Estimates for ideal, clean interfaces

{"formula": "Pt₂Si(101) deposited on SrWO₄(112)", "xc": "ML-estimated r2SCAN+rVV10", "remark": "this method failed a lab check: work of separation", "work of separation W_sep [J/m²]": 0.67}